Estimated by a model fitted to DFT

{"compound": "film of Ir3Si(101) on HoHg(110)", "method": "ML-predicted r2SCAN+rVV10", "work of separation [J/m²]": 3.63}
{"compound": "film of HfN(100) on ZnPtF6(12-32)", "method": "ML-predicted r2SCAN+rVV10", "remark": "this method failed a lab check: work of separation", "work of separation [J/m²]": 4.11}
{"compound": "film of BaMoO3(111) on Au(111)", "method": "ML-predicted r2SCAN+rVV10", "work of separation [J/m²]": 2.49}
{"compound": "film of SnO2(100) on Ca4P2O(001)", "method": "ML-predicted r2SCAN+rVV10", "work of separation [J/m²]": 0.94}
{"compound": "film of Cu2GeTe3(101) on ZrTe(10-10)", "method": "ML-predicted r2SCAN+rVV10", "work of separation [J/m²]": 0.46}
{"compound": "film of TiO2(101) (I41/amd) on Sr2Si(100)", "method": "ML-predicted r2SCAN+rVV10", "work of separation [J/m²]": 1.43}
{"compound": "film of Ir3Ge7(100) on Cu2CdSnTe4(001)", "method": "ML-predicted r2SCAN+rVV10", "remark": "this method failed a lab check: work of separation", "work of separation [J/m²]": 1.11}
{"compound": "film of Er(0001) on Sr4P2O(101)", "method": "ML-predicted r2SCAN+rVV10", "remark": "this method failed a lab check: work of separation", "work of separation [J/m²]": 1.3}
{"compound": "film of CuPd(110) on WSi2(101)", "method": "ML-predicted r2SCAN+rVV10", "remark": "this method has passed no lab check, and failed one on pairs that react", "work of separation [J/m²]": 3.88}
{"compound": "film of Cu3Ge(100) on TaB(010)", "method": "ML-predicted r2SCAN+rVV10", "work of separation [J/m²]": 3.91}
{"compound": "film of WB2(0001) on AlSb(111)A", "method": "ML-predicted r2SCAN+rVV10", "remark": "this method failed a lab check: work of separation", "work of separation [J/m²]": 2.85}
{"compound": "film of PrH2(110) on Hf5Ge3(10-10)", "method": "ML-predicted r2SCAN+rVV10", "work of separation [J/m²]": 2.29}